{"formula": "Zn2Cd2Cu8Si5S20(012) surface", "sg": "Pc", "case": "from the bulk band edges", "xc": "ML-r2SCAN", "ionization potential (IP) [eV]": 5.51}
{"formula": "La2InGaO6", "sg": "P21/c", "case": "(010) surface, from the bulk band edges", "xc": "ML-r2SCAN", "ionization potential (IP) [eV]": 6.41}